# A fitted model's guesses for materials that may not exist (not calculations)

ML-r²SCAN run on ZnGa3Si6B2 (space group P4/mmm, #123) finished: plasma frequency = 4.73 eV
ML-r²SCAN run on calcium magnesium germanide (CaMg4Ge2) (space group P4_2/mnm, #136) finished: plasma frequency = 3.09 eV
ML-r²SCAN run on Nb-Mo-Ir compound Nb5Mo4Ir (space group P4/mmm, #123) finished: plasma frequency = 5.22 eV
ML-r²SCAN run on Sr-Pd-Ag-Ga compound SrPdAgGa2 (space group P4/nmm, #129) finished: plasma frequency = 5.02 eV